Machine-learning estimates, not calculations

Be(0001) on PdSi(011) (MnP structure) was studied in ML-estimated r2SCAN+rVV10 (remark: this method has passed no lab check, and failed one on pairs that react), where its separation work equals 2.2 J/m2.
CuAu(101) on OsB2(210) (ruthenium diboride structure) was studied in ML-estimated r2SCAN+rVV10 (remark: this method has passed no lab check, and failed one on pairs that react), where its separation work equals 2.7 J/m2.
Within ML-estimated r2SCAN+rVV10, cubic YH$_{2}$(110) grown on cubic V(111) is found to have an ideal work of separation (W$_{sep}$) of 2.6 J/m2.
trigonal Ag$_{2}$F(10$\bar{1}$0) grown on tetragonal Pd$_{4}$S(110) was studied in ML-estimated r2SCAN+rVV10, where its ideal work of separation (W$_{sep}$) equals 2 J/m2.
Within ML-estimated r2SCAN+rVV10, Pnma PtSi(100) on C2/c LaNbO4(010) (remark: this method failed a lab check: work of separation) is found to have an ideal work of separation (W$_{sep}$) of 1.1 J/m2.
Within ML-estimated r2SCAN+rVV10, Ce(001) in contact with Sr$_{2}$TiO$_{4}$(001) (remark: this method failed a lab check: a work of adhesion's change between two substrates) is found to have a separation work of 1.5 J/m2.
cubic HoTl(111) grown on hexagonal Pt$_{2}$Si$_{3}$(0001) was studied in ML-estimated r2SCAN+rVV10, where its ideal work of separation (W$_{sep}$) equals 2.8 J/m2.
Within ML-estimated r2SCAN+rVV10, P63/mmc PtSb(10-11) on Fm-3m KBr(100) (remark: this method failed a lab check: work of separation) is found to have an ideal work of separation (W$_{sep}$) of 0.4 J/m2.
trigonal Ag$_{2}$F(01$\bar{1}$1) grown on tetragonal AgAlSe$_{2}$(101) was studied in ML-estimated r2SCAN+rVV10 (remark: this method failed a lab check: work of separation), where its ideal work of separation (W$_{sep}$) equals 1.5 J/m2.
Within ML-estimated r2SCAN+rVV10, cubic ZrMo$_{2}$(100) grown on cubic CaO(100) (remark: this method failed a lab check: work of separation) is found to have an ideal work of separation (W$_{sep}$) of 1.4 J/m2.
Pb(111) in contact with β-silicon nitride-structured Si$_{3}$N$_{4}$(10$\bar{1}$0) was studied in ML-estimated r2SCAN+rVV10 (remark: this method failed its lab check), where its separation work equals 0.7 J/m2.
cubic Bi$_{2}$Ru$_{2}$O$_{7}$(111) grown on cubic LaPb$_{3}$(111) was studied in ML-estimated r2SCAN+rVV10, where its ideal work of separation (W$_{sep}$) equals 2 J/m2.
Ima2 Ca2Al2O5(010) on I4/mmm Ba2ZrS4(001) was studied in ML-estimated r2SCAN+rVV10, where its ideal work of separation (W$_{sep}$) equals 1 J/m2.
Within ML-estimated r2SCAN+rVV10, cubic LuIr$_{2}$(110) grown on orthorhombic BaZnF$_{4}$(010) (remark: this method failed a lab check: work of separation) is found to have an ideal work of separation (W$_{sep}$) of 1.1 J/m2.
Pmc21 ScAlN2(110) [wurtzite (10-10)] on R-3m RbNdS2(10-11) was studied in ML-estimated r2SCAN+rVV10, where its ideal work of separation (W$_{sep}$) equals 0.8 J/m2.
Within ML-estimated r2SCAN+rVV10, P41212 Ti5Si4(001) on Fm-3m Tl2PtCl6(100) (remark: this method failed a lab check: work of separation) is found to have an ideal work of separation (W$_{sep}$) of 1.9 J/m2.
tetragonal NbAs(001) grown on hexagonal Cd(10$\bar{1}$1) was studied in ML-estimated r2SCAN+rVV10, where its ideal work of separation (W$_{sep}$) equals 2.9 J/m2.
I4/mcm Mo2B(101) on P42/mnm TaO2(100) was studied in ML-estimated r2SCAN+rVV10, where its ideal work of separation (W$_{sep}$) equals 2.4 J/m2.
Within ML-estimated r2SCAN+rVV10, hexagonal PtSb(10$\bar{1}$1) grown on tetragonal RuO$_{2}$(100) is found to have an ideal work of separation (W$_{sep}$) of 1.4 J/m2.
cubic Ni(110) grown on tetragonal Ba$_{2}$ZnN$_{2}$(001) was studied in ML-estimated r2SCAN+rVV10 (remark: this method failed a lab check: work of separation), where its ideal work of separation (W$_{sep}$) equals 1 J/m2.
Within ML-estimated r2SCAN+rVV10, orthorhombic BiTi$_{8}$O$_{7}$(010) grown on rhombohedral RhF$_{3}$(10$\bar{1}$4) (remark: this method failed a lab check: work of separation) is found to have an ideal work of separation (W$_{sep}$) of 3.2 J/m2.
orthorhombic Co$_{2}$Si(100) grown on tetragonal TaNi$_{2}$(112) was studied in ML-estimated r2SCAN+rVV10, where its ideal work of separation (W$_{sep}$) equals 5.4 J/m2.
W(110) on Sn-ended SrSnO3(010) (orthorhombic perovskite structure) was studied in ML-estimated r2SCAN+rVV10 (remark: this method failed a lab check: a work of adhesion's change between two substrates), where its separation work equals 3.2 J/m2.
Within ML-estimated r2SCAN+rVV10, orthorhombic TiB(210) grown on orthorhombic Te$_{2}$SO$_{7}$(010) (remark: this method failed a lab check: work of separation) is found to have an ideal work of separation (W$_{sep}$) of 0.9 J/m2.
Ga(010) in contact with Si$_{2}$N$_{2}$O(110) was studied in ML-estimated r2SCAN+rVV10 (remark: this method failed its lab check), where its separation work equals 1.5 J/m2.
Within ML-estimated r2SCAN+rVV10, rhombohedral MgTiO$_{3}$(0001) grown on orthorhombic CsS(010) is found to have an ideal work of separation (W$_{sep}$) of 0.9 J/m2.
tetragonal BiOCl(001) grown on tetragonal Cu$_{2}$ZnSnSe$_{4}$(100) was studied in ML-estimated r2SCAN+rVV10, where its ideal work of separation (W$_{sep}$) equals 0.3 J/m2.
Within ML-estimated r2SCAN+rVV10, Cmc21 Al4CO4(010) on P63/mmc MoS2(0001) is found to have an ideal work of separation (W$_{sep}$) of 0.2 J/m2.
Within ML-estimated r2SCAN+rVV10, P6/mmm ZrB2(10-11) on Fm-3m Li2O(111) (remark: this method failed a lab check: work of separation) is found to have an ideal work of separation (W$_{sep}$) of 1 J/m2.
Within ML-estimated r2SCAN+rVV10, I4/mcm SrS2(001) on P63cm YInO3(10-10) is found to have an ideal work of separation (W$_{sep}$) of 0.7 J/m2.
Within ML-estimated r2SCAN+rVV10, tetragonal InGaSb$_{2}$(100) [zincblende (110)] grown on cubic HfPdSn(100) is found to have an ideal work of separation (W$_{sep}$) of 1.6 J/m2.
Within ML-estimated r2SCAN+rVV10, hexagonal Mg(0001) grown on cubic InSb(100) (remark: this method failed a lab check: work of separation) is found to have an ideal work of separation (W$_{sep}$) of 0.9 J/m2.